Crystal & Space group & Case & Functional & Remark & Result \\
\hline
Ta5B6 on AlN(0001) & - & - & ML-r²SCAN with HSE06 band edges & this method failed a lab check & electron barrier 2.76 eV \\
ScTm3Te6 & R-3m & Tm and Sc on each other's sites, charge: 0 & ML-r²SCAN+rVV10 & - & energy to exchange two nearby atoms 0.07 eV \\
Ia-3 In2O3(100) on Imma Zn2SnO4(001) [spinel (100)] & - & - & ML-r²SCAN+rVV10 with HSE06 band edges & - & valence offset (film less substrate) -0.58 eV \\
CuAu3(110) (Pm-3m)/BAs(100) (F-43m) Schottky contact & - & - & ML-r²SCAN+rVV10 with HSE06 band edges & this method failed a lab check & electron barrier 1.53 eV \\
LaC2 deposited on Ge(111) & - & - & ML-r²SCAN with HSE06 band edges & this method failed a lab check & electron barrier 0.41 eV \\
P-3m1 Ge2Sb2Te5(0001) on I-42d GeO2(001) & - & - & ML-r²SCAN+rVV10 & this method failed a lab check & work of separation 0.61 J/m² \\
SrLa3AlIn2Rh3 & F-43m, #216 & - & ML-r2SCAN & - & plasma frequency 2.64 eV \\
Mg2VO3 & Immm, #71 & - & ML-r²SCAN+U, with HSE06's ε∞ & - & static dielectric constant 9.5 \\